Learned estimates of DFT results for real and hypothetical materials (not simulated directly)

Task: estimate the ML-r²SCAN+rVV10 result for 1L WSSe (S side down) on an Au(111) electrode.
Answer: rigid work of separation 0.59 J m⁻²